- MnCoB2Pt3 (P21/c): ML-r2SCAN states at the Fermi level 0.318 per eV per atom
- monoclinic CrMnO₁₂P₄ (C2/c, No. 15): ML-r2SCAN+U predicted least direct gap slope with log volume 0.58 eV
- Ca2Zn15Si2 (R-3m): ML-r2SCAN absorption of a small sphere in water (700 to 1350 nm) 2.91 μm²/μm³
- Mn2ScO5 (I41/a): ML-r2SCAN+U shifted to the HSE06 gap Abbe number 11.3
- Cs2SrZn2Se4 (C2/m): ML-r2SCAN + SOC r2SCAN gap with the coupling 2.18 eV
- Pd4CoSb2 (I4/mcm): ML-r2SCAN lead of parallel spins over the best other order -12 meV per magnetic atom
- orthorhombic O₄SeSn (Pnma, No. 62): ML-r2SCAN and r2SCAN+rVV10 ionic permittivity 12.3
- orthorhombic TiSiO₄ (titanium orthosilicate) (Cmmm, No. 65), (1 0 0) surface: ML-r2SCAN predicted gap at face 1.63 eV
- Tl2AgYCl6 (Fm-3m): ML-r2SCAN+rVV10 shifted to the HSE06 gap onset of direct absorption at 10 per μm 5.20 eV
- tetragonal SeSiTe (I4₁/acd, No. 142): ML-r2SCAN+rVV10 and r2SCAN hole polaron mass 1.32 m_e
- tetragonal ZrGeO₄ (zirconium orthogermanate) (I4₁/amd, No. 141), Zrᵢ: ML-HSE06 (remark: further charges may be stable) transition level below conduction band (+1/0) 1.69 eV
- HfRhIrGa (I-4m2): ML-r2SCAN interband ε2 (1.25 eV) 11.6